Output of a DFT surrogate for known or invented materials:

| formula | symmetry | case | functional | E_vac − EF [eV] |
|---|---|---|---|---|
| monoclinic Pt3Ir2CrMn4 | Pm | (100) surface plane | ML-DFT-r2SCAN | 4.5 |
| hexagonal Ti4AlAs3 | P6_3/mmc | (10-10) surface plane | ML-DFT-PBEsol | 4.3 |